Surrogate-model predictions

TaMoN (001) [P4/nmm] on top of Zr3AlN (021) [Cmcm] by estimated r2SCAN+rVV10 => work of separation W_sep 2.8 J/m²
Cmc21 WP2(010) on Pmmn TaNi3(010) by estimated r2SCAN+rVV10 => work of separation W_sep 3.9 J/m²
titanium disilicide (010) [Cmcm] on top of YMg (110) [Pm-3m] by estimated r2SCAN+rVV10 => work of separation W_sep 2.8 J/m²
gadolinium aluminate (100) [Pnma] on top of HgCdTe2 (100) [P-4m2] [zincblende (110)] by estimated r2SCAN+rVV10 => work of separation W_sep 0.4 J/m²
Ca(111) on MoB(112) (α-MoB structure) by estimated r2SCAN+rVV10 (remark: this method has passed no lab check, and failed one on pairs that react) => work of separation W_sep 2.7 J/m²
lead fluorobromide (001) [P4/nmm] on top of indium arsenide (100) [F-43m] by estimated r2SCAN+rVV10 => work of separation W_sep 0.5 J/m²
titanium diantimonide (101) [I4/mcm] on top of copper (111) [Fm-3m] by estimated r2SCAN+rVV10 => work of separation W_sep 2.1 J/m²
zirconium silicon selenide (001) [P4/nmm] on top of SmRh (100) [Pm-3m] by estimated r2SCAN+rVV10 => work of separation W_sep 2.1 J/m²
lanthanum dihydride (110) [Fm-3m] on top of BST50 (100) [I4mm] [perovskite (110)] by estimated r2SCAN+rVV10 (remark: this method failed a lab check: work of separation) => work of separation W_sep 1.9 J/m²
zirconium monotelluride (10-11) [P-6m2] on top of YNi2 (100) [Fd-3m] by estimated r2SCAN+rVV10 => work of separation W_sep 2.8 J/m²
Ca5P3O12F (11-20) [P6_3/m] on top of thallium indium diselenide (100) [I4/mcm] by estimated r2SCAN+rVV10 => work of separation W_sep 0.4 J/m²
P63/mmc Zr2InN(0001) on Pm-3n V3Ge(111) by estimated r2SCAN+rVV10 => work of separation W_sep 4.1 J/m²
YbIn (111) [Pm-3m] on top of TiW (111) [Fd-3m] [bcc (111)] by estimated r2SCAN+rVV10 => work of separation W_sep 2.8 J/m²
Nb5Ge3 (101) [I4/mcm] on top of tungsten (110) [Im-3m] by estimated r2SCAN+rVV10 => work of separation W_sep 4.7 J/m²
ThNi2 (10-10) [P6/mmm] on top of tungsten (100) [Pm-3n] by estimated r2SCAN+rVV10 => work of separation W_sep 5.4 J/m²
iridium (111)/Ti-terminated titanium silicon carbide (0001) stack by estimated r2SCAN+rVV10 (remark: this method has passed no lab check, and failed one on pairs that react) => work of separation W_sep 6.1 J/m²
TaNi2 (110) [I4/mmm] on top of praseodymium hexaboride (111) [Pm-3m] by estimated r2SCAN+rVV10 => work of separation W_sep 3.1 J/m²
LiTl (100) [Pm-3m] on top of NdCd (100) [Pm-3m] by estimated r2SCAN+rVV10 => work of separation W_sep 1.8 J/m²
SrHg (110) [Pm-3m] on top of Si3Ge (112) [P-4m2] [diamond structure (110)] by estimated r2SCAN+rVV10 (remark: this method failed a lab check: work of separation) => work of separation W_sep 2.1 J/m²
Be(0001) on MgGa2O4(001) (spinel structure) by estimated r2SCAN+rVV10 (remark: this method failed a lab check: a work of adhesion's change between two substrates) => work of separation W_sep 0.6 J/m²
Im-3m Nb(110) on F-43m Li2AgSb(110) by estimated r2SCAN+rVV10 (remark: this method failed a lab check: work of separation) => work of separation W_sep 2.5 J/m²
tungsten (110) [Im-3m] on top of praseodymium dihydride (110) [Fm-3m] by estimated r2SCAN+rVV10 => work of separation W_sep 2.6 J/m²
titanium (10-10) [P6_3/mmc] on top of magnesium metagermanate (110) [C2/c] by estimated r2SCAN+rVV10 (remark: this method failed a lab check: work of separation) => work of separation W_sep 2.6 J/m²
yttrium dititanate (110) [Fd-3m] on top of silica (100) [I-42d] by estimated r2SCAN+rVV10 => work of separation W_sep 1.8 J/m²
titanium nickel tin (100) [F-43m] on top of indium nitride (11-20) [P6_3mc] by estimated r2SCAN+rVV10 => work of separation W_sep 3 J/m²
zirconium diboride (11-20) [P6/mmm] on top of silver tetrafluoroaurate (100) [I4/mcm] by estimated r2SCAN+rVV10 (remark: this method failed a lab check: work of separation) => work of separation W_sep 3.8 J/m²
palladium (100) [Fm-3m] on top of NiMnSb (110) [F-43m] by estimated r2SCAN+rVV10 => work of separation W_sep 3.6 J/m²
I4/mcm W2B(211) on Fm-3m ThN(100) by estimated r2SCAN+rVV10 => work of separation W_sep 2.9 J/m²
zinc aluminum selenide (100) [I-4] on top of hafnium triselenide (001) [P2_1/m] by estimated r2SCAN+rVV10 => work of separation W_sep 0.2 J/m²
Cmcm FeAl6(100) on P42/nmc HfO2(101) by estimated r2SCAN+rVV10 (remark: this method failed a lab check: work of separation) => work of separation W_sep 1.4 J/m²
P63/mmc AuSn(0001) on R-3 BiI3(0001) by estimated r2SCAN+rVV10 (remark: this method failed a lab check: work of separation) => work of separation W_sep 0.4 J/m²
PtSb (10-10) [P6_3/mmc] on top of CuAu (110) [P4/mmm] by estimated r2SCAN+rVV10 => work of separation W_sep 1.7 J/m²